Learned estimates of DFT results for possibly hypothetical materials (not simulated directly):

crystal, symmetry, method, result
tetragonal Co₂RhPt₃, "P4/mmm, no. 123", ML-r2SCAN, permittivity at 633 nm (ε1) -15.4
orthorhombic Zr₄BeNb₄Fe₂As, "Cmm2, no. 35", ML-r2SCAN, universal anisotropy index 0.175
trigonal YCu₂BiO₄, "P3̄m1, no. 164", ML-r2SCAN shifted to the HSE06 gap, refractive index at 589 nm (across c) 2.41
tetragonal Hf₃TiInSe₂O₆, "I4/mmm, no. 139", ML-r2SCAN+rVV10, elastic constant (C33) 87 GPa